Neural-network predictions for materials that may not exist.

We ran ML-r²SCAN on a LuPt electrode on SiO2 (remark: a learned potential made the glass; this method failed a lab check) and found that its effective workfunction Φ_eff is 3.51 eV.
When a Be3Bi electrode on HfO2 is calculated with ML-r²SCAN (remark: a learned potential made the glass; this method failed a lab check), the effective workfunction Φ_eff is 3.50 eV.
We ran ML-r²SCAN on a crystalline MoAlN2 electrode on Al2O3, with 2 interfacial O atoms per nm² (remark: a learned potential made the glass; this method failed a lab check) and found that its effective workfunction Φ_eff is 4.09 eV.
When a SnSc electrode on SiO2 is calculated with ML-r²SCAN (remark: a learned potential made the glass; this method failed a lab check), the effective workfunction Φ_eff is 3.74 eV.